## YCo12B6 (space group R-3m), neutral B vacancy, B-rich
ML-r2SCAN meta-GGA results
formation energy: 1.84 eV

## SnPdSe (space group P213)
ML-PBEsol+SOC results
resistivity at 300 K: 59 μΩ cm

## orthorhombic Ir3Rh3Se4S4 (space group Cmmm)
ML-r2SCAN meta-GGA results
formation energy: -0.45 eV per atom

## cubic Cu (space group Fm-3m), dilute-limit Mn incorporation
ML-r2SCAN meta-GGA results
heat of solution from its element: 0.16 eV